Estimates, from a fitted model

For each compound: ML-estimated refractive index; ML-estimated high-frequency dielectric constant; ML-estimated bandgap [electron volts]; ML-estimated bulk modulus [GPa]; ML-estimated modulus of rigidity [GPa]
Zn0.986Te0.755V0.0389Sb0.2202 3.1, 8.8, 1.45, 50, 23.6
Zn2InNbO6 2.1, 4.46, 3.61, 170, 66
Y2WMnN6 2.8, 7.6, 1.34, 140, 66
K2MgAlBr7 1.7, 2.79, 5.53, 14, 6.6
Zn0.91Ca0.008Mg0.032Mn0.03Fe0.04Al1.99O4 1.8, 3.04, 5.08, 210, 102
GeSb2O7 1.9, 3.66, 3.58, 130, 80
YAgW2O8 (C2/c) 2.2, 4.59, 3.51, 120, 39.9
K3NaCoCl6 1.6, 2.55, 3.73, 21, 9.8
Zr0.9Y0.1O1.893 2.2, 4.79, 5.17, 180, 83
CeH2F2 (P-3m1) 1.8, 3.14, 3.03, 59, 32.9
Mg(CN)2 1.4, 2.11, 7.56, 25, 10.5
TlCuMoHO4 2.2, 4.56, 2.15, 32, 14.5
Rb2Pb2S3O12 1.7, 3.06, 4.89, 35, 19.1
LiBr0.25O3N0.75 1.6, 2.60, 4.22, 32, 18.3
Ga2P3H7C5NO12 1.6, 2.55, 5.41, 22, 15.2
NaBBr4 1.7, 2.95, 5.43, 10, 4.57
Rb3FeF6 1.4, 2.08, 3.95, 36, 15.2
Nb2FeBrO6 2.2, 4.80, 1.91, 71, 33.9
Zn2Tl2S3O12 1.7, 3.01, 5.13, 38, 22.7
In6Si10Sn 3.9, 16.3, 0.66, 65, 30.1
GeNF 1.8, 3.35, 4.24, 65, 51
TmMgSiP3 3.2, 9.0, 1.67, 79, 41.9
La3ZrAl5O14 1.9, 3.62, 5.95, 150, 74
RbNiI3 2.1, 4.22, 1.48, 16, 7.0